Task: estimate the ML-r2SCAN+rVV10 result for AgZn2BS4 (space group P3m1, no. 156).
Answer: atomisation energy per atom 3.69 eV atom⁻¹

Q: What does ML-r2SCAN give for NaNi2B3 (space group R3m, no. 160)?
A: The theoretical density is 4.64 g cm⁻³.

Q: What does ML-r2SCAN give for Dy2Al (space group P6_3/mmc, no. 194)?
A: The lattice vibrational free energy at 298 K is -50 meV/atom.

Q: What does ML-r2SCAN+rVV10 and r2SCAN give for CdScAsS (space group R3m, no. 160)?
A: The maximum longitudinal piezoelectric voltage coefficient g33* is 30 mV m/N.

Task: estimate the ML-r2SCANh result for BaBe(CN2)2 (space group I4/mcm, no. 140).
Answer: theoretical density 3.43 g cm⁻³

Q: What does ML-r2SCAN give for NaUO3Cl (space group P2_1/m, no. 11)?
A: The elastic constant C13 is 19 GPa.

Q: What does ML-r2SCAN shifted to the HSE06 gap give for Y2PN3 (space group C2/c, no. 15)?
A: The long-wavelength Δn is 0.239.

Task: estimate the ML-r2SCAN result for Sr2CuPtS2 (space group Pmmm).
Answer: ωp,min 0.36 eV

Task: estimate the ML-r2SCAN+rVV10 result for Ni2RhAuN (space group P4/mmm, no. 123).
Answer: plasma frequency along the direction where it is highest 4.03 eV

Task: estimate the ML-r2SCAN shifted to the HSE06 gap result for NaSi2N3 (space group P3_1, no. 144).
Answer: refractive index n (λ → ∞) 1.93

Q: What does ML-HSE06 give for the ScP5(100) surface (space group P2_1/m, no. 11) (from the bulk band edges)?
A: The electron affinity χ is 4.34 eV.

Q: What does ML-r2SCAN+rVV10 give for GaSiS3 (space group P-31m, no. 162)?
A: The elastic constant C44 is 3.7 GPa.

Q: What does ML-r2SCAN give for Sr14In17Sn19Rh21 (space group Pmc2_1, no. 26)?
A: The percentage of solar radiation absorbed by an opaque slab is 44.4 %.

Q: What does ML-r2SCAN give for SrAu2(SO4)4 (space group C2/c, no. 15)?
A: The gravimetric heat capacity at constant volume (298 K) is 0.431 kJ/(kg K).

Q: What does ML-r2SCAN give for YSc5Pt4 (space group P4/mmm)?
A: The reflectance at a wavelength of 450 nm is 29.4 %.

Task: estimate the ML-r2SCAN result for La12TaSbPd2Rh2 (space group P2_1/m, no. 11).
Answer: visible light transmittance of a 10 nm film 28.5 %